Machine-learning estimates, not calculations

crystal  functional  remark  work of separation W_sep [J m-2]
rhombohedral Sr₂NI(101̄4) covered by tetragonal Sm₂O₂Te(103)  ML-estimated r²SCAN+rVV10  -  0.92
cubic PbF₂(110) covered by D88 Ti₅Si₃(101̄0)  ML-estimated r²SCAN+rVV10  this method failed a lab check: work of separation  2.19
tetragonal HfSiS(001) covered by hexagonal Nb₃Se₄(112̄0)  ML-estimated r²SCAN+rVV10  -  0.52
cubic BaNbO₃(100) covered by 413 MAX phase AlTi₄N₃(0001)  ML-estimated r²SCAN+rVV10  -  2.85
C2/m Ni3Sn4(100) on Fm-3m NbN(100)  ML-estimated r²SCAN+rVV10  -  2.29
hexagonal BeO(101̄0) covered by hexagonal Ta₅N₆(0001)  ML-estimated r²SCAN+rVV10  this method failed a lab check: work of separation  2.03
Pm-3n V3Sb(110) on Im-3m W(110)  ML-estimated r²SCAN+rVV10  -  6.04
Fm-3m Al(100) on I41/amd ThCl4(101)  ML-estimated r²SCAN+rVV10  this method failed a lab check: work of separation  0.21
cubic HfO₂(110) covered by α-W(110)  ML-estimated r²SCAN+rVV10  this method failed a lab check: work of separation  2.03
tetragonal Ba₂OTe(001) covered by cubic PbF₂(111)  ML-estimated r²SCAN+rVV10  -  0.45
post-perovskite CaPtO₃(110) covered by cubic CoSi(110)  ML-estimated r²SCAN+rVV10  this method failed a lab check: work of separation  3.3
I-4 Ni3P(110) on P42/mnm TiO2(100)  ML-estimated r²SCAN+rVV10  this method failed a lab check: work of separation  0.81
cubic TiW(111) [bcc (111)] covered by WC-type ZrTe(101̄0)  ML-estimated r²SCAN+rVV10  -  1.9
Fm-3m SnTe(110) on F-43m ScPtSb(110)  ML-estimated r²SCAN+rVV10  -  1.45
Pm-3m LaCd(100) on Fd-3m YIr2(111)  ML-estimated r²SCAN+rVV10  -  3.35
tetragonal WSi₂(101) covered by cubic CoSi₂(111)  ML-estimated r²SCAN+rVV10  -  2.75
P4/mmm MnGa(001) on R-3m KYS2(0001)  ML-estimated r²SCAN+rVV10  this method failed a lab check: work of separation  0.23
β-Mg₂Si(110) covered by hexagonal Mo₂GaC(101̄0)  ML-estimated r²SCAN+rVV10  this method failed a lab check: work of separation  1.82
CsCl-type VTc(111) covered by monoclinic Pt₆Si₅(001)  ML-estimated r²SCAN+rVV10  -  5.01
face-centered cubic Au(110) covered by tetragonal HfH₂(101)  ML-estimated r²SCAN+rVV10  -  2.55
hexagonal InN(112̄0) covered by hexagonal NiSb(101̄1)  ML-estimated r²SCAN+rVV10  this method failed a lab check: work of separation  1.83
cubic ZnSe(111)A covered by hexagonal Zr₅Si₃(0001)  ML-estimated r²SCAN+rVV10  this method failed a lab check: work of separation  2.42
ζ-Fe2N-type W₂C(111) covered by cubic Mo₃Ga(100)  ML-estimated r²SCAN+rVV10  -  5.14
rhombohedral HgIn(112̄0) covered by cubic TiRu(100)  ML-estimated r²SCAN+rVV10  -  3.17